A fitted model's guesses

Compound, Symmetry, System, Method, Result
Rb2PbSn2Se4, "C2/m, No. 12", -, ML-r2SCAN + spin-orbit coupling, conduction-band spin splitting 0.0 meV
Ba2MgSc2As4, "C2/m, No. 12", -, ML-r2SCAN+rVV10, minimum lattice thermal conductivity 0.567 W/m·K
GdNbNiRh2, "I4mm, No. 107", -, ML-r2SCAN meta-GGA, RMS Fermi velocity 3.63 ×10⁵ m/s
Y5RhAl4, P4/mmm, -, ML-r2SCAN meta-GGA, elastic stiffness C44 61.6 GPa
Cu2Ga2Te3Se, "C2, No. 5", -, ML-HSE06+D3, estimated Eg^SOC 1.20 eV
CaYAgSe3, P21/m, -, ML-r2SCAN meta-GGA, Debye temperature (ΘD) 241 K
SrAs2O4, C2, -, ML-r2SCAN+rVV10 and r2SCAN, integrated molar absorption coefficient of the strongest IR band 856 km/mol
BaRh2Si2, I4/mmm, -, ML-r2SCAN meta-GGA, elastic stiffness C66 99.3 GPa
Sc2SeSO6F2, "P-1, No. 2", (-212) surface plane, ML-r2SCAN meta-GGA, mean in-plane tensile surface stress 0.96 N/m
CsCuO, I4/mmm, -, ML-r2SCAN meta-GGA, maximum phonon gap 211 1/cm
NbOIBr2, "I-4m2, No. 119", -, ML-r2SCAN+rVV10 shifted to the HSE06 gap, long-wavelength refractive-index anisotropy 0.30
LaBiO3, "Aea2, No. 41", -, ML-r2SCAN+rVV10 and r2SCAN, wavenumber of the most intense infrared band 271 1/cm